Machine-learning estimates for known or invented materials (not calculations)

ML-HSE06 + SOC predicts that GaAs/In0.25Al0.25Ga0.5As on InAs0.5625P0.4375(001) (remark: this method failed a lab check) has a CBM of In0.25Al0.25Ga0.5As relative to GaAs of 0.17 eV.